We used a machine-learned model to estimate what the named method would give for every value below; these are not calculations or measurements. Some random noise has been added.

Method: ML-HSE06; property: pair binding energy (neutral charge states, negative if unbound); structure: a vacancy left by a missing Ti atom immediately neighbouring an empty Ti lattice site in anatase TiO2; value: 0.8 eV.
Evaluating the segregation energy (negative when the best interface site is more stable than a site inside the semiconductor) for Zn on a host lattice site in the interfacial region of TiRu (relaxed from COD 1537946)/Si(001) (remark: an idealized interface) with ML-r2SCAN gives -2.0 eV.
The short answer is that the ML-HSE06 binding energy (drop in energy from two distant neutral defects to one neutral pair) for the nearest-neighbour configuration of substitutional Fe on the Ge site and the V_Ge defect in SiGe, ordered as zinc blende (the real alloy is random) is about 0.32 eV.
If ML-r2SCAN is used for an interstitial F atom in the interfacial region of Sc3In/Si(110) (remark: an idealized interface), the resulting energy of segregation (dopant at the optimal interface site minus dopant in the semiconductor) is about -2.92 eV.
